{"formula": "Fe3CrO6(010) surface", "sg": "Cm", "case": "from the bulk band edges", "xc": "ML-r2SCAN", "ionisation energy [eV]": 5.75}
{"formula": "Cd5Si2Sb", "sg": "I4/mcm", "xc": "ML-PBEsol", "predicted band gap Eg [eV]": 0.00}
{"formula": "ordered NbIrSn0.5Ge0.5", "sg": "Pm", "xc": "ML-r2SCAN", "incompressibility [GPa]": 194}
{"formula": "ML MoS2/Pd (110) interface", "xc": "ML-r²SCAN+rVV10 with HSE06 band edges", "remark": "this method failed a lab check", "n-type SBH [eV]": 0.91}
{"formula": "In0.625Ga0.375P/In0.6875Al0.3125P on InP(001)", "xc": "ML-HSE06 + SOC", "remark": "this method failed a lab check", "conduction band offset Ec(second layer) − Ec(first layer) [eV]": 0.33}
{"formula": "Hf2CuGa", "sg": "Amm2", "xc": "ML-r2SCAN", "incompressibility [GPa]": 134}
{"formula": "PrPu4Ga3Co", "sg": "C2", "xc": "ML-r2SCAN", "enthalpy of formation [eV/atom]": -0.40}
{"formula": "junction between GaPSb (25% Sb) and GaAs on AlP0.75Sb0.25(001)", "xc": "ML-HSE06 + SOC", "remark": "this method failed a lab check", "conduction band offset Ec(second layer) − Ec(first layer) [eV]": -0.26}
{"formula": "I4/mmm In(110) on P-3m1 CaZn2P2(0001)", "xc": "ML-r²SCAN+rVV10 with HSE06 band edges", "remark": "this method failed a lab check", "n-type SBH [eV]": 1.02}
{"formula": "Fm-3m NbN(100) on R-3m NaHF2(01-12)", "xc": "ML-r²SCAN+rVV10 with HSE06 band edges", "remark": "this method failed a lab check", "n-type SBH [eV]": 1.52}
{"formula": "Cu2ZnSiSe2Te2(110) surface", "sg": "Pc", "xc": "ML-r2SCAN", "E_surf [J m-2]": 0.31}
{"formula": "Hf5Ge3 on a BeTe (001) substrate", "xc": "ML-r2SCAN", "interface energy per unit area [J m-2]": 0.76}
{"formula": "Fm-3m Pt(100) on Fm-3m KI(100)", "xc": "ML-r²SCAN+rVV10 with HSE06 band edges", "remark": "this method failed a lab check", "n-type SBH [eV]": 1.89}
{"formula": "TeS", "sg": "P3m1", "xc": "ML-HSE06", "predicted band gap Eg [eV]": 0.92}
{"formula": "SrGaH5", "sg": "R3m", "xc": "ML-r2SCAN", "valence-band hole effective mass [m0]": 0.86}
{"formula": "zirconium tetrafluoride(13-2) surface", "sg": "C2/c", "xc": "ML-r2SCAN", "ionisation energy [eV]": 10.26}
{"formula": "Zr4GeC3(21-30) surface", "sg": "P6_3/mmc", "xc": "ML-RPBE", "nitrogen adsorption energy calculated with the RPBE functional [eV]": -1.21}
{"formula": "Ba2HfZrPb2O9", "sg": "P2/c", "case": "300 K", "xc": "ML-r2SCAN", "monoisotopic lattice thermal conductivity [W/m-K]": 1.73}
{"formula": "Hf3AlN2", "sg": "P63/mmc", "case": "(10-10) surface", "xc": "ML-r2SCAN", "workfunction [eV]": 3.40}
{"formula": "BaTe (100) [Fm-3m] deposited on BaGeO3 (100) [P4mm]", "xc": "ML-r²SCAN+rVV10 with HSE06 band edges", "valence band offset Ev(film) − Ev(substrate) [eV]": 2.48}
{"formula": "amorphous 43SiO2–34HfO2–23CaO (mol%)", "xc": "ML-r2SCAN", "remark": "a learned potential made the glass", "static dielectric constant ε0": 10.0}
{"formula": "ordered ZnSiSb0.5As1.5", "sg": "C2", "case": "Cd_{As}, at the chemical potential limit most favorable to the defect", "xc": "ML-r²SCAN with HSE06 band edges", "remark": "further charges may be stable", "ΔHf (EF = E_VBM + Eg/2) [eV]": 2.03}
{"formula": "junction between ZnCdTe (18.75% Zn) and CdMgTe (12.5% Cd) on MgTe(001)", "xc": "ML-HSE06 + SOC", "remark": "this method failed a lab check", "conduction band offset Ec(second layer) − Ec(first layer) [eV]": 0.78}
{"formula": "CsVP2O7", "sg": "P2_1/c", "xc": "ML-r²SCAN+U", "valence-band hole effective mass [m0]": 12.8}
{"formula": "ErPt2 on an AlGaN2 (10-10) substrate", "xc": "ML-r²SCAN with HSE06 band edges", "remark": "this method failed a lab check; 4f levels left out", "n-type SBH [eV]": 2.32}
{"formula": "Sr4V2O9", "sg": "I4_1/a", "xc": "ML-r²SCAN+U", "incompressibility [GPa]": 78}
{"formula": "a-Ge44Ga11Te31Se14", "xc": "ML-r²SCAN with HSE06's shift", "remark": "a learned potential made the glass; this method failed a lab check", "predicted Eg (Tauc) [eV]": 0.54}
{"formula": "LaZn2Si2(100) surface", "sg": "Fm-3m", "xc": "ML-r2SCAN", "E_surf [J m-2]": 0.80}
{"formula": "AlSiTe", "sg": "P-3m1", "xc": "ML-r2SCAN", "clamped-ion permittivity ε∞ computed with the r2SCAN functional": 8.2}
{"formula": "bismuth", "sg": "R-3m", "case": "isolated La solute atom", "xc": "ML-r²SCAN+rVV10", "solution energy E_sol (elemental solute reference) [eV]": -1.31}
{"formula": "Ba2MnO3", "sg": "Pnma", "xc": "ML-r²SCAN+U", "enthalpy of formation [eV/atom]": -2.59}
{"formula": "Y2ScAg3(110) surface", "sg": "P4/mmm", "xc": "ML-r2SCAN", "workfunction [eV]": 3.41}